Estimated by a model fitted to DFT

Compound & Space group & Case & Theory & Remark & Result \\
\hline
A-type La2O3 & - & vacant La site in the first coordination shell of a single Cu atom replacing La & estimated HSE06 & shallow levels aren't counted & thermodynamic -1/-3 level above the valence band 1.68 eV \\
HfO2 & Pca21 & La on Hf's site next to a vacancy of Hf & surrogate HSE06 & shallow levels aren't counted & E(0/-1) − E_VBM 1.11 eV \\
GeO2 & P3121 & Sb(i) carrying total charge -1, α-quartz & ML-predicted r2SCAN & - & migration enthalpy 1.11 eV \\
monoclinic ZrO2 & - & As on O's site next to O on Zr's site & ML-estimated HSE06 & - & pair binding energy (As_O(-1) + O_Zr(-1) → As_O–O_Zr(-2)) 2.12 eV \\
theta-Al2O3 & - & C atom occupying an O site paired with N in place of one O atom & surrogate HSE06 & shallow levels aren't counted & transition level above valence band (-1/-2) 5.19 eV \\
β-Ga2O3 & - & Mo-on-Ga substitution immediately neighbouring Ca occupying one Ga site & ML-predicted HSE06 & - & binding energy (positive if they attract) (Ca_Ga(-1) + Mo_Ga(+3) → Ca_Ga–Mo_Ga(+2)) 1.31 eV \\
wurtzite ZnO & P63mc & nearest-neighbour pair of Ba occupying one Zn site and Cu substituting for Zn & ML-HSE06 & shallow levels aren't counted & location of ε(+1/0) above the valence band edge 0.27 eV \\
cubic In2O3 & - & Se replacing an O atom paired with a vacant In site & ML-HSE06 & - & binding energy (positive if they attract) (Se_O(+1) + v_In(0) → Se_O–v_In(+1)) 4.87 eV \\
HfSiO4 & I41/amd & Ga on Hf's site next to Re on Hf's site & ML-estimated HSE06 & shallow levels aren't counted & thermodynamic charge transition level (+1/0) from the valence band 2.84 eV \\
h-BN & - & Cu substituting for B next to substitutional W on the B sublattice & estimated HSE06 & shallow levels aren't counted & +2/+1 level relative to the VBM 1.06 eV \\
4H-SiC & - & nearest-neighbor pair of a Si vacancy and substitutional Pt on the C sublattice & ML-HSE06 & shallow levels aren't counted & thermodynamic charge transition level (+2/+1) from the valence band 0.7 eV \\
wurtzite AlN & - & nearest-neighbor pair of Sn on the Al site and C on the Al site & ML-HSE06 & - & binding energy (attraction positive) for C_Al(-3) + Sn_Al(-1) → C_Al–Sn_Al(-4) 1.32 eV \\
hexagonal GaN & - & Ag on Ga's site next to Cd on Ga's site & surrogate HSE06 & shallow levels aren't counted & transition level for -1/-2 relative to the VBM 1.34 eV \\
germanium & - & complex of Co occupying one Ge site and the Ge monovacancy at nearest-neighbour separation & estimated HSE06 & shallow levels aren't counted & location of ε(0/-1) above the valence band edge 0.11 eV \\
Y2O3 & - & -3 state of vacancy-assisted Ti on Y sites (with V_Y), bixbyite & ML-HSE06 & - & diffusion barrier 2.65 eV \\
tetragonal SrTiO3 & - & nearest-neighbor pair of zinc on the titanium site and a beryllium atom occupying a titanium site & ML-estimated HSE06 & shallow levels aren't counted & transition level above valence band (-1/-2) 0.93 eV \\
TiO2 & - & Sn_i, q = +2, rutile & ML-HSE06 & - & diffusion barrier 1.43 eV \\
zinc-blende ZnSe & - & B_Zn substitutional defect and a single F interstitial side by side & surrogate HSE06 & - & charge-conserving binding energy for B_Zn(+1) + F_i(-1) → B_Zn–F_i(0) 0.73 eV \\
rock-salt MgO & - & As on Mg's site next to Ba on Mg's site & ML-predicted HSE06 & shallow levels aren't counted & transition level above valence band (+3/+2) 2.12 eV \\
Si-I & - & nearest-neighbor pair of a Li_i interstitial and substitutional P on the Si sublattice & estimated HSE06 & shallow levels aren't counted & position of the +2/0 level above the VBM 0.87 eV \\
bulk 2H-MoS2 & - & As_S-Se_S complex & ML-estimated HSE06 & shallow levels aren't counted & thermodynamic charge transition level (0/-1) from the valence band 0.37 eV \\
rhombohedral LaAlO3 & - & Ni occupying one La site with substitutional B on the Al site as its nearest neighbour & ML-predicted HSE06 & - & complex binding energy for total charge +1 0.5 eV \\
α-quartz SiO2 & P3221 & Na_Si-Nb_Si complex & ML-HSE06 & shallow levels aren't counted & transition level for -1/-2 relative to the VBM 3.32 eV \\
crystalline InGaZnO4, with Ga and Zn ordered in rows & - & V_O-K_i complex & ML-predicted HSE06 & - & equilibrium binding energy at the conduction band's bottom 0.33 eV \\
ceria (CeO2) & Fm-3m & Ga on Ce's site next to interstitial vanadium (V, which isn't a vacancy) & surrogate HSE06 & - & complex binding energy (neutral defects, energy released on pairing) 3.71 eV \\
zircon-type ZrSiO4 & - & Mn_Zr substitutional defect as a nearest neighbour of Ge at a site normally held by Si & ML-estimated HSE06 & - & charge-conserving binding energy for Ge_Si(0) + Mn_Zr(0) → Ge_Si–Mn_Zr(0) 0.1 eV \\
GaAs & F-43m & interstitial Fe diffusion, zinc-blende, charge +3 & surrogate r2SCAN & - & diffusion barrier 0.82 eV \\
rutile SnO2 & P42/mnm & nearest-neighbour pair of Be occupying one Sn site and N substituting for O & ML-estimated HSE06 & shallow levels aren't counted & (0/-2) level measured from the valence band maximum 2.05 eV \\
wurtzite BeO & - & Ca-on-Be substitution and B occupying one Be site side by side & surrogate HSE06 & - & fixed-charge binding energy for B_Be(-3) + Ca_Be(0) → B_Be–Ca_Be(-3) 1.22 eV \\
diamond & - & substitutional Sn on the C site immediately neighbouring interstitial F & ML-estimated HSE06 & shallow levels aren't counted & (0/-1) level measured from the valence band maximum 1 eV \\
zinc-blende InP & - & one Be atom in an interstitial position and Nb on the In sublattice on neighbouring sites & ML-HSE06 & - & stabilization energy of the pair in Nb_In(0) + Be_i(0) → Nb_In–Be_i(0) 0.61 eV \\
bulk 2H-WSe2 & - & one N atom in place of a host Se atom next to substitutional Re on the W site & estimated HSE06 & - & pair binding energy at total charge 0 0.42 eV \\